Output of a DFT surrogate for materials that may not exist.

Formula	Symmetry	System	Method	Remark	Result
AgMg(110)/GaN(112̄0) stack	-	-	ML-r2SCAN+rVV10	this method failed a lab check	interface separation energy 1.57 J/m²
Mo(110)/1L BiOCl contact	-	-	ML-r2SCAN+rVV10	-	ideal work of separation (unrelaxed) 0.89 J/m²
SbVS₂	R3̄m	(112̄3)-oriented surface	ML-DFT (PBEsol)	-	work function 4.74 eV
LiTlBaMgMoO₄(PO₄)₂	P3̄	-	ML-r2SCAN+rVV10	-	shear modulus μ 34.0 GPa
Sc₂IrO₅	P1̄	-	ML-r2SCAN meta-GGA	-	shear modulus μ 70 GPa
tetragonal Cu₂WS₄(001)/rhombohedral As(0001) junction	-	-	ML-r2SCAN+rVV10	this method failed a lab check	work of separation per unit area 0.31 J/m²
amorphous Sb30Ag13Te40S17	-	-	ML-r2SCAN+rVV10	a learned potential made the glass	Young's modulus of elasticity 24.8 GPa
Sm₆Ni₅Be₇	P6₃/mcm	(213̄0)-oriented surface	ML-r2SCAN meta-GGA	-	work function 2.97 eV